At the ML-r²SCAN shifted to the HSE06 gap level, Cl₂FTm (space group C2/c, #15) shows a refractive index at long wavelengths of 1.77.